Estimates, from a fitted model

For each compound: ML-estimated volume per atom [Å³]; ML-estimated bulk modulus K [gigapascals]; ML-estimated energy of formation [eV atom⁻¹]; ML-estimated modulus of rigidity [GPa]
SnGe3 (I4/mmm): 23.6, 66, 0.05, 36.4
Li₉Mg₄: 21.6, 18, -0.04, 7.3
CaIn0.02Sn3.98: 26.9, 46, -0.38, 18.6
Sr₂EuFeO₆: 13.37, 130, -2.70, 55
Nd₄Sb₆O₁₉: 13.65, 140, -2.46, 65
Na₄MgC₆O₆N₆: 12.89, 29, -1.04, 15.6
NaRb₂InF₆: 16.25, 40, -3.01, 23.8
Ba0.97Sr0.03Zr0.55Ti0.45O3: 13.82, 150, -3.57, 101
PdC2S2O6F6: 13.97, 12, -1.37, 7.9
NaInS₁.₉₃Se₀.₀₇: 21.0, 48, -1.08, 27.8
SiMo₂Pd₁₀C₁₀N₂: 12.42, 170, 0.14, 58
Rb₃Y₂Br₉: 35.5, 14, -2.17, 7.5
SrNdCrO₄: 13.01, 140, -3.17, 86
RbSm₂Cl₅: 28.8, 24, -2.49, 12.2
LiAgAsHO₃: 12.68, 37, -1.26, 13.4
Ba2HgWO6: 15.05, 120, -2.43, 40.6